Surrogate-model predictions for materials that may not exist (not calculations).

[ML-HSE06] SiO2-Y2O3 glass (molar ratio 93.6:6.4) (remark: a learned potential made the glass): predicted bandgap with tail states = 6.1 eV
[ML-r2SCAN] (101)-oriented orthorhombic CoErSi surface (Pnma): work function Φ = 2.9 eV
[ML-r2SCAN+rVV10 with HSE06 band edges] SrGd2O4 (100)/GaAs (100) stack (remark: 4f levels left out): barrier height for holes going from SrGd2O4 to GaAs = -2.6 eV
[ML-r2SCAN] GaN (000-1)/Sr5Ge3 interface: interfacial energy = 1.1 J m-2